Pm-3m LuMg(110) on I-4 InPS4(100) by ML-r2SCAN+rVV10 with HSE06 band edges (remark: this method failed a lab check) => electron barrier 1.34 eV